melt-quenched amorphous silicon-carbon-hydrogen (4 at.% Si, 80 at.% C and 16 at.% H, ρ = 2.972 g/cm³) | ML-r2SCAN+rVV10 (remark: a learned potential made the glass) | formation energy E$_f$ 0.50 eV per atom
tetragonal LaFe$_4$Sn$_6$ (I$\bar{4}$2m), neutral V$_{\mathrm{Fe}}$ defect, Fe-rich | ML-r2SCAN | formation energy E$_f$ 0.17 eV
monoclinic NiS$_3$O$_9$ (Cc), S$_{\mathrm{Ni}}$ defect | ML-DD-RSH-CAM (remark: further charges may be stable) | (+1/0) CTL above the VBM 3.17 eV
triclinic Pa$_4$Pb$_4$Se$_7$O$_7$ (P$\bar{1}$) | ML-r2SCAN | hole effective mass 0.94 m_e